Machine-learning estimates, not calculations

* cubic GaP, B_Ga substitutional defect and a vacant P site on neighbouring sites: ML-estimated HSE06 (remark: shallow levels aren't counted) ε(+1/-1) measured down from the conduction band edge 0.87 eV